Machine-learning estimates, not calculations

When C on O's site next to C on O's site in hexagonal La2O3 (P-3m1) is calculated with estimated HSE06, the binding energy for C(O)⁴⁺ + C(O)⁴⁺ → (C(O)-C(O))⁸⁺ (> 0 is attractive) is -1.14 eV.

When the Be–Nb complex (Be(i)–Nb(Si)) in sinoite (disilicon dinitride oxide) is calculated with ML-estimated HSE06, the binding energy for Nb(Si)⁺ + Be(i)²⁺ → (Nb(Si)-Be(i))³⁺ (> 0 is attractive) is -0.94 eV.

When the Be–Be complex (Be(i)–Be(i)) in wurtzite gallium nitride is calculated with ML-HSE06, the binding energy for neutral pair from neutral constituents (> 0 is attractive) is -0.05 eV.

We ran ML-HSE06 on the Sb–Au complex (Sb(Si)–Au(C)) in 3C-silicon carbide (F-43m) and found that its binding energy for Au(C)²⁻ + Sb(Si)⁺ → (Au(C)-Sb(Si))⁻ (> 0 is attractive) is 1.49 eV.

When Fe on Al's site next to Y on Al's site in wurtzite AlN (P63mc) is calculated with estimated HSE06, the binding energy for Fe(Al)⁺ + Y(Al)⁰ → (Fe(Al)-Y(Al))⁺ (> 0 is attractive) is 0.23 eV.

We ran surrogate HSE06 on the F–La complex (F(i)–La(In)) in zinc-blende indium phosphide (F-43m) and found that its binding energy for La(In)⁰ + F(i)⁺ → (La(In)-F(i))⁺ (> 0 is attractive) is 0.35 eV.

We ran estimated HSE06 on the Ta–Ba complex (Ta(Hf)–Ba(Zr)) in monoclinic HZO (Pc) (ordered arrangement of the alloy atoms) and found that its binding energy for Ba(Zr)²⁻ + Ta(Hf)⁺ → (Ba(Zr)-Ta(Hf))⁻ (> 0 is attractive) is 0.55 eV.

When the Si–F complex (Si(Sr)–F(O)) in tetragonal strontium titanate is calculated with estimated HSE06, the binding energy for F(O)⁺ + Si(Sr)⁰ → (F(O)-Si(Sr))⁺ (> 0 is attractive) is 0.11 eV.

When the Ti–Ga complex (Ti(Hf)–Ga(Si)) in hafnon (hafnium silicate) is calculated with surrogate HSE06, the binding energy for Ga(Si)⁻ + Ti(Hf)⁻ → (Ga(Si)-Ti(Hf))²⁻ (> 0 is attractive) is -0.23 eV.

We ran surrogate HSE06 on the C–Ca complex (C(i)–Ca(Zr)) in baddeleyite (zirconia) and found that its binding energy for Fermi level at the conduction band minimum (> 0 is attractive) is -0.54 eV.

When N on O's site next to a vacancy of O in monoclinic HfO2 (P21/c) is calculated with surrogate HSE06, the binding energy for Fermi level at the host's own trapped hole's level (> 0 is attractive) is -1.52 eV.

We ran ML-estimated HSE06 on P on Ge's site next to Zn on Ge's site in diamond-cubic Ge (Fd-3m) and found that its binding energy for Fermi level at the valence band maximum (> 0 is attractive) is 0.9 eV.